| compound | symmetry | method | result |
|---|---|---|---|
| KBa2RhH8 | P-3m1 | ML-r2SCAN | hole DOS effective mass 2.02 m_e |
| CdCN2(01-12) (R-3m) with a FeSi(110) (P213) overlayer | - | ML-r2SCAN+rVV10 | interface dipole 1.27 eV |